Rough figures, taken from calculations and perturbed at random.

In this work, the energy relative to the main interface site (in place of In, in the second atomic layer of In0.25Ga0.75N) for tin substituted for gallium or indium at the interface between In0.25Ga0.75N and the GaN(0001) substrate (2D concentration of 2.85×10¹⁴ atoms per cm²) at the approximate r2SCAN meta-GGA level is 0.0 eV.
Our approximate r2SCAN meta-GGA estimate of the lowest energy found relative to the nearest pair (charge +2, 4.26 Å apart) for substitutional Sb on the Sn site adjacent to substitutional F on the O site in rutile tin(IV) oxide (No. 136) is -0.24 eV.
Here the segregation energy from the bulk for Sb for Si in plane 5 (site 3, with 4 Si as neighbours) at a contact of amorphous Ni0.50Si0.50 on Si, sample 4 is given by approximate HSE06 + SOC as about -0.7 eV.
Method: approximate HSE06 hybrid DFT; property: binding energy (positive if they attract) (Fermi level at the conduction band's bottom); structure: Be on Al's site next to O on As's site in zinc-blende AlAs (F-43m); value: about -0.71 eV.
In the approximate r2SCAN meta-GGA description of vacancy-assisted diffusion of substitutional Mg on Pt sites in platinum (Pt), the top of the highest hop in which the guest moves is about 0.10 eV.
With the approximate HSE06 + SOC functional, the hole barrier from the first layer into the second for the GaP0.125As0.875/Ga0.0625Al0.9375As heterojunction on a (001) GaAs substrate works out to about 0.6 eV.
For Sn for Si in plane 4 (site 1, with 4 Si as neighbours) at a contact of amorphous Ti0.50Si0.50 on Si, sample 14, the approximate r2SCAN (Ansatz, unrelaxed, k points: 2, spin orbit: False) shift of the electron barrier is about 0.17 eV.
We report the approximate dielectric-dependent hybrid + SOC electron barrier from the first layer into the second for the LaGaO3/CaTiO3 heterojunction on a (001) SrTiO3 substrate (remark: this method failed a lab check: barrier for electrons) as -1.89 eV.
Property: top of the highest hop in which the guest moves; system: vacancy-assisted diffusion of substitutional Mo on Ta sites in cubic elemental tantalum (Ta) (No. 229, bcc); approximate r2SCAN meta-GGA value: 0.95 eV.
In the approximate r2SCAN meta-GGA description of a F interstitial defect adjacent to substitutional Sc on the Si site in 4H-carborundum, the binding energy (positive if they attract) (Sc_Si(-1) + F_i(+1) → Sc_Si–F_i(0)) is 1.63 eV.
